Estimates, from a fitted model

# ML-estimated mean atomic volume [Å³]; ML-estimated melting temperature [K]; ML-estimated Vickers hardness H_V [GPa]
CsSm2TmCdS6 is 26.1 1679 3.04
Ga6B5O15F3 is 9.59 1491 10.4
Fe8B8O5 [P212121] is 8.70 1617 12.3
PrCuSi3 is 17.64 1387 6.1
InGaZnS4 (indium gallium zinc sulfide) is 22.4 1380 3.08
C2.99Hf0.01H2 is 10.07 567 2.40
K3MnF6 (potassium manganese fluoride) is 16.37 1041 2.53
Sr2NaInB4O10 is 11.91 1494 5.6
Cs2SrNd2P4O15 is 15.94 1551 4.75
Sr2As1.5Sb0.5S5 [P21] is 25.3 1089 1.36
Li14FeP3O16 is 9.59 1258 4.08
Li3HS2O8 [P21/c] is 11.51 758 1.99
MnHg6O8 (manganese mercury oxide) is 15.02 957 2.45
V10H5F3N4S is 9.48 1628 8.4
Cl3N10Na13Ta4 is 16.78 1245 3.29
NaBiPd2O4 is 13.54 1310 4.19
Cu-Sn-W compound Cu2SnW is 14.78 1337 3.75
Ta4Pd3Se16 (tantalum palladium selenide) is 21.8 1309 2.10
K1.2Na2.8ZnAs2 is 29.6 1002 1.60
Sr2MgSb2 (strontium magnesium antimonide) is 33.3 1402 2.90
KSrB3H12 [R3] is 11.22 706 1.40
GdFe2PbO5 (gadolinium iron lead oxide) is 12.82 1578 5.4
Sr3PN is 25.3 1650 3.99
Ba2HoCo2FO6 [P21/m] is 14.40 1735 6.9
S2P2O7 [C2/c] is 13.96 521 3.93
RbMn3Zr3F20 is 15.55 1114 2.89
K2NaGdF6 is 16.56 1213 1.57
NaMo0.2V1.8O4 is 11.17 1571 7.8
RbK5Se3 is 38.1 1077 0.411
BiC24S6Br3F24 is 15.40 436 1.58
SnH10C2Cl3S3 is 14.67 361 0.74
Hf-Zr-Pd-In compound Hf0.25Zr0.75Pd2In is 17.54 1729 4.22